Crystal  Symmetry  Theory  Estimated Eg [eV]
tetragonal Pd2Sn2Cu4Ba3  #123  ML-r2SCAN meta-GGA  0.0
monoclinic SrICl3  #12  ML-r2SCAN+D4  2.2
monoclinic HfCrCuS4  #3  ML-r2SCAN meta-GGA  0.8
orthorhombic CoGd3Ge2  #62  ML-r2SCAN meta-GGA  0.0